| crystal | method | remark | formation energy [eV/atom] |
|---|---|---|---|
| melt-quenched amorphous IGTO (Sn:In:Ga = 66:18:16) | ML-r2SCAN+rVV10 | a learned potential made the glass | -1.8 |
| amorphous Hf85Si15 oxynitride with 21% N | ML-r2SCAN+rVV10 | a learned potential made the glass | -3.2 |